Values estimated by a neural network for known or invented materials

At the ML-HSE level, NpOF3 in P212121 shows a predicted smallest direct band-gap energy Eg,dir of 3.63 eV.
According to ML-HSE, Na4Sn3GeP4 in P3m1 has a predicted smallest direct band-gap energy Eg,dir of 1.43 eV.
At the ML-HSE level, the hafnium zirconium aluminum oxide Hf₂ZrAl₄O₁₂ in C2 shows a predicted smallest direct band-gap energy Eg,dir of 6.23 eV.
According to ML-r²SCAN, the rhodium tungsten oxide Rh₂W₃O₁₂ in Cmm2 has a predicted smallest direct band-gap energy Eg,dir of 0.65 eV.
At the ML-HSEsol level, Nd3InO6 in R-3 (remark: 4f levels left out) shows a predicted smallest direct band-gap energy Eg,dir of 5.12 eV.
According to ML-r²SCAN, the magnesium palladium hydride Mg₂PdH₄ in P3m1 has a predicted smallest direct band-gap energy Eg,dir of 2.12 eV.
According to ML-GW (G₀W₀@r2SCAN), the copper magnesium bismuth sulfide Cu₂MgBiS₄ in I-42m has a predicted smallest direct band-gap energy Eg,dir of 0.77 eV.
According to ML-r2SCAN+U, the gadolinium nickel oxide Gd₂NiO₅ in P-1 has a predicted smallest direct band-gap energy Eg,dir of 0.92 eV.
At the ML-r2SCAN+rVV10 level, LiNH₃Cl in Cmc2₁ shows a predicted smallest direct band-gap energy Eg,dir of 5.71 eV.
According to ML-r²SCAN, the cobalt magnesium silver fluoride CoMg₂AgF₈ in Cmmm has a predicted smallest direct band-gap energy Eg,dir of 0.26 eV.
At the ML-r²SCAN level, Al₆Be₄O₁₂Se in I-43m shows a predicted smallest direct band-gap energy Eg,dir of 5.36 eV.
According to ML-HSE, ZnIn10Se10S6 in R3m has a predicted smallest direct band-gap energy Eg,dir of 0.98 eV.
At the ML-r2SCAN+U level, the magnesium manganese copper oxide MgMn₂Cu₆O₇ in P-1 shows a predicted smallest direct band-gap energy Eg,dir of 0.92 eV.
At the ML-r2SCAN+U level, TiTcO4 in R3m shows a predicted smallest direct band-gap energy Eg,dir of 1.16 eV.
At the ML-r2SCAN+U level, Cr₂P₄O₁₃ in P2₁/c shows a predicted smallest direct band-gap energy Eg,dir of 3.13 eV.
At the ML-HSE level, Be₃As₄Se in P-4m2 shows a predicted smallest direct band-gap energy Eg,dir of 1.33 eV.